Estimates for ideal, clean interfaces

Task: estimate the ML-r2SCAN+rVV10 result for Pnma NiSi(011) on Fm-3m Pd(111).
Answer: interface separation energy 4.16 J/m²

Task: estimate the ML-r2SCAN+rVV10 result for BaHCl(001) on top of BiOF(001).
Answer: interface separation energy 0.31 J/m²

Task: estimate the ML-r2SCAN+rVV10 result for Fm-3m La(111) on P6/mmm MgB2(10-10).
Answer: interface separation energy 4.25 J/m²

Task: estimate the ML-r2SCAN+rVV10 result for P63/mmc BN(0001) on R-3m CuRhO2(01-12).
Answer: interface separation energy 0.62 J/m²

Q: What does ML-r2SCAN+rVV10 give for Fm-3m Co2FeAl(100) on Pnma Sb2S3(101) (remark: this method failed a lab check: work of separation)?
A: The interface separation energy is 2.72 J/m².

Q: What does ML-r2SCAN+rVV10 give for RbTmO2(10-11) on top of PrScO3(100)?
A: The interface separation energy is 1.25 J/m².

Q: What does ML-r2SCAN+rVV10 give for HfRu(100) on top of Ag2O(100) (remark: this method failed a lab check: work of separation)?
A: The interface separation energy is 5.21 J/m².

Q: What does ML-r2SCAN+rVV10 give for Pm-3n Mo3Ga(110) on P63/mmc Co(0001)?
A: The interface separation energy is 4.32 J/m².

Task: estimate the ML-r2SCAN+rVV10 result for TaRu(101) on top of Co2MnSn(100).
Answer: interface separation energy 4.8 J/m²

Q: What does ML-r2SCAN+rVV10 give for TiSe(10-10) on top of KBr(100) (remark: this method failed a lab check: work of separation)?
A: The interface separation energy is 0.19 J/m².

Task: estimate the ML-r2SCAN+rVV10 result for PrOCl(001) on top of cubic CdS(100).
Answer: interface separation energy 0.58 J/m²

Task: estimate the ML-r2SCAN+rVV10 result for Pd13Te3(100) on top of Ca4P2O(001) (remark: this method failed a lab check: work of separation).
Answer: interface separation energy 1.99 J/m²

Task: estimate the ML-r2SCAN+rVV10 result for P4/mmm TaRu(101) on Fm-3m ErAs(100).
Answer: interface separation energy 2.5 J/m²

Q: What does ML-r2SCAN+rVV10 give for ScSi(010) on top of Hf2Te(001)?
A: The interface separation energy is 1.66 J/m².

Task: estimate the ML-r2SCAN+rVV10 result for Fm-3m ScSe(100) on C2/c SrAl4O7(110) (remark: this method failed a lab check: work of separation).
Answer: interface separation energy 1.47 J/m²

Q: What does ML-r2SCAN+rVV10 give for Zr5Ge3(0001) on top of PdSi(101)?
A: The interface separation energy is 3.12 J/m².

Task: estimate the ML-r2SCAN+rVV10 result for ThTe(110) on top of Th2N2Te(103) (remark: this method failed a lab check: work of separation).
Answer: interface separation energy 1.07 J/m²

Q: What does ML-r2SCAN+rVV10 give for MgO2H2(0001) on top of BeTe(110)?
A: The interface separation energy is 0.2 J/m².

Task: estimate the ML-r2SCAN+rVV10 result for Pt(110) on top of MgV2O6(001) (remark: this method failed a lab check: work of separation).
Answer: interface separation energy 1.18 J/m²

Q: What does ML-r2SCAN+rVV10 give for Cu2O(110) on top of InAs(100)?
A: The interface separation energy is 1.76 J/m².

Q: What does ML-r2SCAN+rVV10 give for Fm-3m PtIn2(111) on P63/mmc BN(0001) (remark: this method failed a lab check: work of separation)?
A: The interface separation energy is 0.35 J/m².

Task: estimate the ML-r2SCAN+rVV10 result for CrSb(0001) on top of Nb3Te(111).
Answer: interface separation energy 2.9 J/m²

Task: estimate the ML-r2SCAN+rVV10 result for KMgH3(110) on top of K2O(111).
Answer: interface separation energy 0.27 J/m²

Q: What does ML-r2SCAN+rVV10 give for AgAlTe2(110) on top of AlNbO4(20-1)?
A: The interface separation energy is 0.63 J/m².

Task: estimate the ML-r2SCAN+rVV10 result for P63/mmc Zr(0001) on P6/mmm ZrB2(10-11).
Answer: interface separation energy 4.27 J/m²

Task: estimate the ML-r2SCAN+rVV10 result for Fm-3m TiC(100) on Fm-3m Ir(100).
Answer: interface separation energy 3.87 J/m²

Q: What does ML-r2SCAN+rVV10 give for W(110) on SnO2(101) (rutile structure) (remark: this method failed a lab check: a work of adhesion's change between two substrates)?
A: The work of interfacial separation per unit area is 3.81 J/m².

Q: What does ML-r2SCAN+rVV10 give for NbAs(103) on top of Li(110)?
A: The interface separation energy is 2.05 J/m².

Task: estimate the ML-r2SCAN+rVV10 result for YF3(010) on top of LuTaO4(010).
Answer: interface separation energy 0.99 J/m²

Task: estimate the ML-r2SCAN+rVV10 result for TiO2(100) [P4_2/mnm] on top of Se(10-10).
Answer: interface separation energy 0.22 J/m²

Task: estimate the ML-r2SCAN+rVV10 result for BaO2(001) on top of Li2PdO2(001).
Answer: interface separation energy 0.91 J/m²

Q: What does ML-r2SCAN+rVV10 give for I41/amd Sn(110) on Pnnm FeP2(010) (remark: this method failed a lab check: work of separation)?
A: The interface separation energy is 1.46 J/m².